Task: estimate the ML-r2SCAN meta-GGA result for the interface between crystalline MoAlC₂ and amorphous HfO₂ (remark: a learned potential made the glass).
Answer: unrelaxed work of separation 2.4 J m-2

Q: What does ML-r2SCAN meta-GGA give for the interface between crystalline Hf₃YC₄ and amorphous HfO₂, with 4.5 O/nm² at the interface (remark: a learned potential made the glass)?
A: The unrelaxed work of separation is 3.6 J m-2.

Q: What does ML-r2SCAN meta-GGA give for the interface between AuCa and amorphous ZrO₂ (remark: a learned potential made the glass)?
A: The unrelaxed work of separation is 2.5 J m-2.

Q: What does ML-r2SCAN meta-GGA give for the interface between ZnW and amorphous SiO₂ (remark: a learned potential made the glass)?
A: The unrelaxed work of separation is 0.4 J m-2.

Q: What does ML-r2SCAN meta-GGA give for the interface between crystalline V₃ZrN₄ and amorphous Al₂O₃ (remark: a learned potential made the glass)?
A: The unrelaxed work of separation is 1.4 J m-2.

Task: estimate the ML-r2SCAN meta-GGA result for the interface between Re₃Ta and amorphous ZrO₂, with 4.5 O/nm² at the interface (remark: a learned potential made the glass).
Answer: unrelaxed work of separation 3.4 J m-2

Q: What does ML-r2SCAN meta-GGA give for the interface between crystalline TaPdN₂ and amorphous ZrO₂ (remark: a learned potential made the glass)?
A: The unrelaxed work of separation is 2.1 J m-2.

Q: What does ML-r2SCAN meta-GGA give for the interface between Rh₃Cr and amorphous HfSiO₄ (remark: a learned potential made the glass)?
A: The unrelaxed work of separation is 1.1 J m-2.

Task: estimate the ML-r2SCAN meta-GGA result for Cu3Ti on amorphous Al2O3 (remark: a learned potential made the glass).
Answer: unrelaxed work of separation 1.8 J m-2

Q: What does ML-r2SCAN meta-GGA give for the interface between Ni₃C and amorphous ZrO₂ (remark: a learned potential made the glass)?
A: The unrelaxed work of separation is 1.8 J m-2.

Task: estimate the ML-r2SCAN meta-GGA result for the interface between InW and amorphous ZrO₂ (remark: a learned potential made the glass).
Answer: unrelaxed work of separation 0.6 J m-2

Task: estimate the ML-r2SCAN meta-GGA result for Re3Fe on amorphous HfO2 (remark: a learned potential made the glass).
Answer: unrelaxed work of separation 2.7 J m-2

Q: What does ML-r2SCAN meta-GGA give for the interface between Au₃Ti and amorphous HfO₂, with 2 O/nm² at the interface (remark: a learned potential made the glass)?
A: The unrelaxed work of separation is 3.0 J m-2.

Q: What does ML-r2SCAN meta-GGA give for the interface between Sc₃Mn and amorphous HfSiO₄ (remark: a learned potential made the glass)?
A: The unrelaxed work of separation is 3.3 J m-2.

Q: What does ML-r2SCAN meta-GGA give for the interface between AuSr and amorphous Al₂O₃, with 4.5 O/nm² at the interface (remark: a learned potential made the glass)?
A: The unrelaxed work of separation is 2.4 J m-2.

Task: estimate the ML-r2SCAN meta-GGA result for the interface between crystalline AlMo and amorphous HfSiO₄ (remark: a learned potential made the glass).
Answer: unrelaxed work of separation 1.5 J m-2

Q: What does ML-r2SCAN meta-GGA give for the interface between crystalline Mo₃VC₄ and amorphous HfO₂ (remark: a learned potential made the glass)?
A: The unrelaxed work of separation is 1.3 J m-2.

Q: What does ML-r2SCAN meta-GGA give for AgCa on amorphous Al2O3 (remark: a learned potential made the glass)?
A: The unrelaxed work of separation is 2.2 J m-2.

Task: estimate the ML-r2SCAN meta-GGA result for the interface between CaIn and amorphous Al₂O₃ (remark: a learned potential made the glass).
Answer: unrelaxed work of separation 2.2 J m-2

Q: What does ML-r2SCAN meta-GGA give for the interface between NiAl and amorphous Al₂O₃ (remark: a learned potential made the glass)?
A: The unrelaxed work of separation is 1.6 J m-2.

Task: estimate the ML-r2SCAN meta-GGA result for the interface between crystalline TaTi and amorphous Al₂O₃ (remark: a learned potential made the glass).
Answer: unrelaxed work of separation 3.9 J m-2

Q: What does ML-r2SCAN meta-GGA give for the interface between NRu and amorphous ZrO₂ (remark: a learned potential made the glass)?
A: The unrelaxed work of separation is 2.0 J m-2.

Task: estimate the ML-r2SCAN meta-GGA result for largely disordered SbBa on amorphous SiO2 (remark: a learned potential made the glass).
Answer: unrelaxed work of separation 1.5 J m-2

Task: estimate the ML-r2SCAN meta-GGA result for the interface between largely disordered RuW and amorphous Al₂O₃, with 7 O/nm² at the interface (remark: a learned potential made the glass).
Answer: unrelaxed work of separation 1.9 J m-2

Q: What does ML-r2SCAN meta-GGA give for crystalline Ti3HfN4 on amorphous ZrO2 with 7 O/nm² between them (remark: a learned potential made the glass)?
A: The unrelaxed work of separation is 4.9 J m-2.

Task: estimate the ML-r2SCAN meta-GGA result for the interface between AuIr and amorphous HfSiO₄, with 2 O/nm² at the interface (remark: a learned potential made the glass).
Answer: unrelaxed work of separation 1.0 J m-2

Q: What does ML-r2SCAN meta-GGA give for the interface between crystalline TaWN₂ and amorphous HfO₂ (remark: a learned potential made the glass)?
A: The unrelaxed work of separation is 1.4 J m-2.

Task: estimate the ML-r2SCAN meta-GGA result for the interface between crystalline W₃Al and amorphous HfSiO₄, with 7 O/nm² at the interface (remark: a learned potential made the glass).
Answer: unrelaxed work of separation 1.4 J m-2

Q: What does ML-r2SCAN meta-GGA give for the interface between crystalline Rh₃Nb and amorphous HfO₂ (remark: a learned potential made the glass)?
A: The unrelaxed work of separation is 2.8 J m-2.

Q: What does ML-r2SCAN meta-GGA give for the interface between Hf₃Si and amorphous ZrO₂ (remark: a learned potential made the glass)?
A: The unrelaxed work of separation is 3.9 J m-2.

Task: estimate the ML-r2SCAN meta-GGA result for the interface between MnAg and amorphous Al₂O₃ (remark: a learned potential made the glass).
Answer: unrelaxed work of separation 0.5 J m-2

Task: estimate the ML-r2SCAN meta-GGA result for the interface between IrHf and amorphous HfSiO₄ (remark: a learned potential made the glass).
Answer: unrelaxed work of separation 2.5 J m-2